# Estimates from a network trained on simulations for materials that may not exist (not calculations)

LiCr4VSe8 in F-43m, cubic
functional: ML-r2SCAN
incompressibility: 68 GPa

TlSbGeS3 in P2_1/m, monoclinic, sulfur on the germanium site (S_Ge)
functional: ML-r2SCAN with HSE06 band edges
remark: further charges may be stable
charge-state transition level (1−/0) referenced to the VBM: 0.33 eV

Ta2VRe in Fm-3m, cubic
functional: ML-r2SCAN
E_form: -0.27 eV per atom

KGdP2O7·2H2O in P21/c, (10-1) surface
functional: ML-r2SCAN
ionisation energy: 6.75 eV

In4C2OBrCl in P63mc
functional: ML-HSE06
estimated band gap Eg: 1.29 eV

ZrPt3 in P63/mmc, (10-11) surface
functional: ML-r2SCAN
workfunction: 4.73 eV

Pm-3m YZn(100) on I4/mmm SrO2(001)
functional: ML-r2SCAN+rVV10 with HSE06 band edges
remark: this method failed a lab check
n-type Schottky barrier: 1.43 eV

Cs2LiNi3RhTe6 in R-3m, rhombohedral, lithium vacancy diffusion, path: the easiest
functional: ML-r2SCAN+rVV10 on a learned potential's paths
migration energy: 0.78 eV

amorphous Al0.81Mg0.13Si0.06O1.47
functional: ML-r2SCAN
remark: a learned potential made the glass
ΔE_form: -3.08 eV per atom

Ca2FeVO6(011) slab in P2_1/c, monoclinic, from the bulk band edges
functional: ML-r2SCAN+U
ionisation energy: 5.71 eV

Ca4OF6 in P4_2/nmc, tetragonal, at 300 K
functional: ML-r2SCAN
κ_lat without phonon-isotope scattering: 5.6 W m⁻¹ K⁻¹

TaZn/amorphous Al2O3
functional: ML-r2SCAN
remark: a learned potential made the glass; this method failed a lab check
effective work function (EWF): 3.92 eV

CuHf2 in P4/mmm, (101) surface
functional: ML-r2SCAN
workfunction: 3.87 eV

PdSb2 on AlAs(110)
functional: ML-r2SCAN
interface energy per unit area: 0.97 J/m^2

Hf3ZrSc14Mn2Al2Fe2 in P3m1
functional: ML-r2SCAN
E_form: -0.09 eV per atom

LuScO3 in P63/mmc, (10-10) surface
functional: ML-r2SCAN
ionisation energy: 5.67 eV

film of FeAl3Si2(001) [Pbcn] on SrNiF6(11-20) [R-3m]
functional: ML-r2SCAN+rVV10
remark: this method failed a lab check
work of separation: 5.09 J/m^2

Al5As4P in I-4m2, P on As's site
functional: ML-HSE06
remark: further charges may be stable
charge-state transition level (0/1+) referenced to the VBM: 0.01 eV

Cu2HgSiTe2S2 in C2, monoclinic, lithium at the mercury position (Li_Hg)
functional: ML-r2SCAN with HSE06 band edges
remark: further charges may be stable
charge-state transition level (1−/0) referenced to the VBM: 0.04 eV

ML WSSe (Se side down) contacted by TiN(110)
functional: ML-r2SCAN+rVV10 with HSE06 band edges
remark: this method failed a lab check
n-type Schottky barrier: 0.47 eV

ML HfSe2 contacted by CoSi2(111)
functional: ML-r2SCAN+rVV10
unrelaxed work of separation W_sep: 0.53 J/m^2

amorphous silicon titanium strontium oxynitride (Ti/(Si+Ti+Sr) = 0.33, Sr/(Si+Ti+Sr) = 0.3, N/(N+O) = 0.33)
functional: ML-r2SCAN+rVV10
remark: a learned potential made the glass
mass density: 3.72 g/cc

YRh2Si2(101) slab in I4/mmm, tetragonal
functional: ML-r2SCAN
workfunction: 3.48 eV

TiN(001)–Al-ended 211 MAX-structured Nb2AlC(0001) interface
functional: ML-r2SCAN+rVV10
remark: this method failed a lab check
work of separation: 1.79 J/m^2